These calculated values have been blurred a little, so none is exact

compound & space group & system & method & result \\
\hline
wurtzite AlN & P63mc & C on N's site next to Ge on Al's site & approximate HSE06 & neutral binding energy 5.03 eV \\
hexagonal GaN & - & Cd_Ga-O_N pair & approximate HSE06 & binding energy (positive if they attract) (between neutral defects) 3.51 eV \\
4H-SiC & - & 1NN complex of S on the C sublattice with a single Si atom replacing C & approximate HSE06 & binding energy (positive if they attract) (Fermi level at the valence band's top) -0.37 eV \\
monoclinic HfO2 & P21/c & Sr atom occupying a Hf site beside S on the O site & approximate HSE06 & energy gain upon S_O(0) + Sr_Hf(-2) → S_O–Sr_Hf(-2) 0.7 eV \\